ML-DFT-HSE06 predicts that a neutral O vacancy in Sr2MgTeO6 (C2/m) (O-rich) has a formation energy of 3.69 eV.